ML estimates for materials that may not exist

Calculations on interstitial Sb in LuSb2O4Cl [P1] with ML-DD-RSH-CAM (remark: further charges may be stable) yield a transition level above valence band (+1/0) of 2.68 eV.
Calculations on CuPd(110) on Y2SiO5(−111) (X2 oxyorthosilicate structure) with ML-r²SCAN+rVV10 with HSE06 band edges yield an electron barrier of 3.42 eV.
With ML-r²SCANh, we obtain for triclinic SnTi$_8$Ge$_3$O$_{24}$ [#2] an electronic permittivity of 5.43.
Calculations on Fe3Cu4Re8Si3 [P-3m1] with ML-r²SCAN yield a shear modulus of 97 GPa.
Calculations on amorphous Nb39Al36Co25 oxide with ML-r²SCAN with HSE06's shift (remark: a learned potential made the glass; this method failed a lab check) yield an estimated Tauc gap of 4.20 eV.
With ML-r²SCAN+rVV10, we obtain for orthorhombic Cd$_4$NaFr$_3$Cl$_{12}$ [#62] an energy of formation of -1.78 eV per atom.
Calculations on a (301) slab of tetragonal PdCo$_{63}$V$_7$ [#139] with ML-RPBE yield an adsorption energy of O by RPBE of -1.13 eV.
With ML-r²SCAN+U, we obtain for monoclinic V$_2$HfO$_6$ [#12] (remark: without LO-TO splitting) a top optical phonon of 930 cm⁻¹.